ML estimates for materials that may not exist (not calculations).

| Crystal | Symmetry | Functional | CBM effective mass [m₀] |
|---|---|---|---|
| monoclinic CsRb<sub>2</sub>CaInAu<sub>4</sub> | P2<sub>1</sub> | ML-DFT-r2SCAN | 0.59 |
| GaTaO4 | P2/c | ML-r2SCAN+U | 1.14 |